| Compound | Space group | Functional | Resistivity ρ at 300 K [μΩ cm] |
|---|---|---|---|
| Ca2LaCu2Ru2S | #8 | ML-GGA-PBEsol | 41.7 |
| PtIr7 | Fm-3m | ML-GGA-PBEsol | 6.4 |
| Tc3Sn | #223 | ML-PBEsol + SOC | 79 |
| Sc4GaTe | #129 | ML-r²SCAN | 60 |